- CaMgBiF [P4/nmm], Bi vacancy, in the growth that favours it most: ML-r2SCAN+rVV10 with HSE06 band edges (remark: further charges may be stable) formation energy with Fermi level at valence band top (charge +2) 0.7 eV
- Ga₇InO₁₂ [P1̄], missing Ga atom, Δμ at the growth limit of lowest defect ΔH_f: ML-r2SCAN with HSE06 band edges (remark: further charges may be stable) formation energy with Fermi level at valence band top (charge +2) 3.0 eV
- Sr2Ge2AsP3 [C2], Ge vacancy, in the growth that favours it most: ML-r2SCAN with HSE06 band edges (remark: further charges may be stable) formation energy with Fermi level at valence band top (charge +2) 1.0 eV
- ZnSb₂O₄ [P2₁/c], missing O atom, Δμ at the growth limit of lowest defect ΔH_f: ML-r2SCAN+rVV10 with HSE06 band edges (remark: further charges may be stable) formation energy with Fermi level at valence band top (charge +2) -2.4 eV
- CaS [F4̄3m], missing Ca atom, Δμ at the growth limit of lowest defect ΔH_f: ML-r2SCAN with HSE06 band edges (remark: further charges may be stable) formation energy with Fermi level at valence band top (charge +2) 1.3 eV
- Li₄CaO₃ [R3̄m], interstitial O, Δμ at the growth limit of lowest defect ΔH_f: ML-r2SCAN with HSE06 band edges (remark: further charges may be stable) formation energy with Fermi level at valence band top (charge +2) 1.7 eV
- Ga₄CO₄ [Cmc2₁], O-on-C antisite defect, Δμ at the growth limit of lowest defect ΔH_f: ML-r2SCAN with HSE06 band edges (remark: further charges may be stable) formation energy with Fermi level at valence band top (charge +2) -1.9 eV
- Ag2HgGeS4 [I-42m], Ho on Ag's site, in the growth that favours it most: ML-r2SCAN with HSE06 band edges (remark: further charges may be stable) formation energy with Fermi level at valence band top (charge +2) 0.1 eV
- NaZnPO₄ [P2₁/c], missing Zn atom, Δμ at the growth limit of lowest defect ΔH_f: ML-r2SCAN with HSE06 band edges (remark: further charges may be stable) formation energy with Fermi level at valence band top (charge +2) 3.6 eV
- La₃Ag₃Bi₄ [P1], La-on-Ag antisite defect, Δμ at the growth limit of lowest defect ΔH_f: ML-r2SCAN+rVV10 with HSE06 band edges (remark: further charges may be stable) formation energy with Fermi level at valence band top (charge +2) 2.5 eV
- Mg₃MnAg₈Sn₄Te₁₂S₄ [Cm], missing Sn atom, Δμ at the growth limit of lowest defect ΔH_f: ML-r2SCAN+rVV10 with HSE06 band edges (remark: further charges may be stable) formation energy with Fermi level at valence band top (charge +2) 1.7 eV
- Cd2SnSiP4 [I-4], P vacancy, in the growth that favours it most: ML-r2SCAN with HSE06 band edges (remark: further charges may be stable) formation energy with Fermi level at valence band top (charge +2) 1.1 eV
- Ba2PtTiO6 [P4mm], V on Pt's site, in the growth that favours it most: ML-r2SCAN with HSE06 band edges (remark: further charges may be stable) formation energy with Fermi level at valence band top (charge +2) -0.3 eV
- InGa₃O₆ [P1̄], substitutional Fe impurity at the Ga site, Δμ at the growth limit of lowest defect ΔH_f: ML-r2SCAN with HSE06 band edges (remark: further charges may be stable) formation energy with Fermi level at valence band top (charge +2) -1.8 eV
- NiBeSe2 [Pmn21], Be on Se's site, in the growth that favours it most: ML-r2SCAN+rVV10 with HSE06 band edges (remark: further charges may be stable) formation energy with Fermi level at valence band top (charge +2) 2.3 eV
- MgBeS₂ [I4̄2d], substitutional N impurity at the S site, Δμ at the growth limit of lowest defect ΔH_f: ML-r2SCAN with HSE06 band edges (remark: further charges may be stable) formation energy with Fermi level at valence band top (charge +2) 2.0 eV
- Be₃ZnSe₄ [P4̄3m], missing Se atom, Δμ at the growth limit of lowest defect ΔH_f: ML-r2SCAN+rVV10 with HSE06 band edges (remark: further charges may be stable) formation energy with Fermi level at valence band top (charge +2) -0.3 eV
- SrMgGe [Pnma], substitutional Ag impurity at the Mg site, Δμ at the growth limit of lowest defect ΔH_f: ML-r2SCAN with HSE06 band edges (remark: further charges may be stable) formation energy with Fermi level at valence band top (charge +2) 1.6 eV
- Al₂TeS₂ [I4₁md], missing S atom, Δμ at the growth limit of lowest defect ΔH_f: ML-r2SCAN+rVV10 with HSE06 band edges (remark: further charges may be stable) formation energy with Fermi level at valence band top (charge +2) 0.1 eV
- Mg₂PN₃ [Cmc2₁], Cu interstitial defect, Δμ at the growth limit of lowest defect ΔH_f: ML-r2SCAN with HSE06 band edges (remark: further charges may be stable) formation energy with Fermi level at valence band top (charge +2) 1.9 eV
- InS [Pnnm], substitutional N impurity at the S site, Δμ at the growth limit of lowest defect ΔH_f: ML-r2SCAN with HSE06 band edges (remark: further charges may be stable) formation energy with Fermi level at valence band top (charge +2) 2.2 eV
- Cu₂CdSiSe₂O₂ [Fmm2], missing Si atom, Δμ at the growth limit of lowest defect ΔH_f: ML-r2SCAN with HSE06 band edges (remark: further charges may be stable) formation energy with Fermi level at valence band top (charge +2) 3.8 eV
- Sc₂Mo₃O₁₂ [Pba2], Mo-on-Sc antisite defect, Δμ at the growth limit of lowest defect ΔH_f: ML-r2SCAN with HSE06 band edges (remark: further charges may be stable) formation energy with Fermi level at valence band top (charge +2) -4.3 eV
- Na₂Si₃P₃ [C2/m], missing Na atom, Δμ at the growth limit of lowest defect ΔH_f: ML-r2SCAN+rVV10 with HSE06 band edges (remark: further charges may be stable) formation energy with Fermi level at valence band top (charge +2) 1.4 eV
- Sn₂CdTe₃ [Cc], Te-on-Cd antisite defect, Δμ at the growth limit of lowest defect ΔH_f: ML-r2SCAN+rVV10 with HSE06 band edges (remark: further charges may be stable) formation energy with Fermi level at valence band top (charge +2) 1.2 eV
- BaCa2ZnRu2O8 [P-3], Ca vacancy, in the growth that favours it most: ML-r2SCAN with HSE06 band edges (remark: further charges may be stable) formation energy with Fermi level at valence band top (charge +2) 2.3 eV
- ZnAu₂F₈ [P2₁/c], interstitial Au, Δμ at the growth limit of lowest defect ΔH_f: ML-r2SCAN with HSE06 band edges (remark: further charges may be stable) formation energy with Fermi level at valence band top (charge +2) -1.0 eV
- Mg₁₁Zn₅S₁₆ [P2₁3], missing Zn atom, Δμ at the growth limit of lowest defect ΔH_f: ML-r2SCAN+rVV10 with HSE06 band edges (remark: further charges may be stable) formation energy with Fermi level at valence band top (charge +2) 0.8 eV
- HgCd₃S₄ [Pmn2₁], S-on-Cd antisite defect, Δμ at the growth limit of lowest defect ΔH_f: ML-r2SCAN+rVV10 with HSE06 band edges (remark: further charges may be stable) formation energy with Fermi level at valence band top (charge +2) 0.8 eV
- ZnV₂O₆ [C2/m], substitutional N impurity at the O site, Δμ at the growth limit of lowest defect ΔH_f: ML-r2SCAN with HSE06 band edges (remark: further charges may be stable) formation energy with Fermi level at valence band top (charge +2) 0.5 eV
- LaCd₃O₈ [P1̄], substitutional N impurity at the O site, Δμ at the growth limit of lowest defect ΔH_f: ML-r2SCAN with HSE06 band edges (remark: further charges may be stable) formation energy with Fermi level at valence band top (charge +2) 1.9 eV
- Cd2OSe [I-42d], Co on Cd's site, in the growth that favours it most: ML-r2SCAN with HSE06 band edges (remark: further charges may be stable) formation energy with Fermi level at valence band top (charge +2) 0.0 eV